Estimated by a model fitted to DFT

bixbyite O₃Sc₂, Coᵢ diffusion, 3+ charge state / surrogate HSE / migration barrier: 1.95 eV
alpha-quartz SiO2 (space group P3221), As on Si's site next to Y on Si's site / surrogate HSE / association energy (positive if bound) for neutral pair from neutral constituents: 4.08 eV
monoclinic O₂Zr, Sbᵢ diffusion, 1+ charge state / ML-estimated r²SCAN / migration barrier: 2.17 eV
N₂OSi₂ (space group Cmc2₁), V_N-As_O complex / ML-predicted HSE / association energy (positive if bound) for (As_O-V_N)• formed from As_O× + V_N•: 1.28 eV
hexagonal GeO₂, Ga_Ge-Cd_Ge complex / ML-estimated HSE (remark: shallow levels aren't counted) / (2−/3−) thermodynamic transition level above the valence band edge: 3.81 eV
zircon-type O₄SiZr, Sᵢ diffusion, 2- charge state / ML-estimated r²SCAN / migration barrier: 0.43 eV
OZn, Te_O-Cl_O complex / estimated HSE / association energy (positive if bound) for (Cl_O-Te_O)• formed from Cl_O• + Te_O×: 0.01 eV
SeZn, V_Se-mediated Br_Se diffusion, 1+ charge state / ML-estimated r²SCAN / migration barrier: 2.21 eV
GaN, Nb_Ga-Lu_Ga complex / estimated HSE / association energy (positive if bound) for neutral pair from neutral constituents: 0.23 eV
ceria (CeO₂), Zn_Ce-As_O complex / ML-HSE / association energy (positive if bound) for (As_O-Zn_Ce)• formed from As_O••• + Zn_Ce′′: 2.9 eV
La2O3 (space group P-3m1), Cu migration by the interstitial mechanism, hexagonal, charge 0 / surrogate r²SCAN / migration barrier: 0.45 eV
molybdenite (MoS₂) (space group P6₃/mmc), Ti_Mo-Si_S complex / ML-predicted HSE (remark: shallow levels aren't counted) / (+/0) thermodynamic transition level above the valence band edge: 0.1 eV
Si, Nᵢ-Pt_Si complex / surrogate HSE (remark: shallow levels aren't counted) / (+/0) thermodynamic transition level above the valence band edge: 0.34 eV
ZnTe (space group F-43m), F-on-Te substitution paired with a B-on-Zn substitution / ML-predicted HSE (remark: shallow levels aren't counted) / (2+/0) thermodynamic transition level above the valence band edge: 1.19 eV
zinc-blende GeSi, Sc_Ge-P_Ge complex, an ordered alloy / surrogate HSE / association energy (positive if bound) for neutral pair from neutral constituents: 1.56 eV
AlN, V_N-La_Al complex / estimated HSE (remark: shallow levels aren't counted) / (2+/+) thermodynamic transition level below the conduction band edge: 4.16 eV
bixbyite In₂O₃, Geᵢ diffusion, 4+ charge state / surrogate r²SCAN / migration barrier: 1.49 eV
cubic SZn, Se_S-Li_Zn complex / ML-estimated HSE (remark: shallow levels aren't counted) / (0/−) thermodynamic transition level above the valence band edge: 0.87 eV
InGaZnO4 (space group P2/m), Ca on Zn's site next to Y on Ga's site, an ordered alloy / surrogate HSE / association energy (positive if bound) for neutral pair from neutral constituents: 0.02 eV
hafnon (HfO₄Si), Mg_Hf-Cd_Hf complex / surrogate HSE / association energy (positive if bound) for (Cd_Hf-Mg_Hf)′ formed from Cd_Hf′ + Mg_Hf×: 0.76 eV
alpha-Al₂O₃, Ge_Al-Ga_O complex / ML-HSE / association energy (positive if bound) for (Ga_O-Ge_Al)• formed from Ga_O× + Ge_Al•: 1.11 eV
β-Ga₂O₃, Pdᵢ diffusion, 2+ charge state / surrogate HSE / migration barrier: 0.91 eV
AsGa, Ti_Ga-Si_Ga complex / surrogate HSE / association energy (positive if bound) for neutral pair from neutral constituents: 0 eV
BN (space group F-43m), O on N's site next to Ti on B's site / ML-estimated HSE / association energy (positive if bound) for (O_N-Ti_B)× formed from O_N• + Ti_B′: 2.36 eV
C (space group Fd-3m), S on C's site next to interstitial Cr / estimated HSE (remark: shallow levels aren't counted) / (3+/2+) thermodynamic transition level above the valence band edge: 0.39 eV
beta-Si3N4 (space group P63/m), O on N's site next to Zr on Si's site / estimated HSE / association energy (positive if bound) for (O_N-Zr_Si)′ formed from O_N′ + Zr_Si×: 1.16 eV
zinc-blende InP (space group F-43m), Ba on In's site next to C on P's site / surrogate HSE / association energy (positive if bound) for (Ba_In-C_P)′ formed from Ba_In× + C_P′: 0.5 eV
GaSb, Zn_Ga-Fe_Ga complex / ML-predicted HSE / association energy (positive if bound) for (Fe_Ga-Zn_Ga)′ formed from Fe_Ga′ + Zn_Ga′ + h⁺: -0.06 eV
3C-SiC (space group F-43m), vacancy of C next to interstitial Li / ML-HSE (remark: shallow levels aren't counted) / (3+/2+) thermodynamic transition level above the valence band edge: 0.94 eV
HfO₄Zr (space group Pc), V_Zr-Sr_Hf complex, an ordered alloy / ML-predicted HSE / association energy (positive if bound) for (Sr_Hf-V_Zr)′′′′′′ formed from Sr_Hf′′ + V_Zr′′′′: -0.68 eV
rhombohedral AlLaO₃, Coᵢ diffusion, 1+ charge state / ML-estimated r²SCAN / migration barrier: 2.07 eV
HfO₂ (space group Pca2₁), Oᵢ-La_Hf complex / estimated HSE / association energy (positive if bound) for (La_Hf-Oᵢ)′′′ formed from La_Hf′ + Oᵢ′′: 0.37 eV